Machine-learning estimates, not calculations

We ran estimated HSE06 hybrid DFT on the complex formed by an O-on-C substitution and a Ti-on-C substitution (OC–TiC) in 4H-SiC (remark: shallow levels aren't counted) and found that its ε(+1/+2) − E_v is 1.86 eV.
We ran estimated HSE06 hybrid DFT on the complex formed by a Ge-on-Si substitution and an Y-on-Si substitution (GeSi–YSi) in α-quartz SiO2 and found that its pair binding energy (n-type limit, E_F = E_c, energy cost of separating the pair) is -0.58 eV.
We ran ML-HSE06 hybrid DFT on the complex formed by an In-on-Zr substitution and a Li interstitial (In_Zr–Li_i) in monoclinic ZrO2 and found that its pair binding energy (In_Zr^{×} + Li_i^{•} → (In_Zr-Li_i)^{•}, energy cost of separating the pair) is 0.26 eV.
We ran ML-estimated HSE06 hybrid DFT on the complex formed by an Y-on-Ga substitution and a native N interstitial (Y_Ga–N_i) in GaN and found that its pair binding energy (Y_Ga^{×} + N_i^{×} → (Y_Ga-N_i)^{×}, energy cost of separating the pair) is 0.32 eV.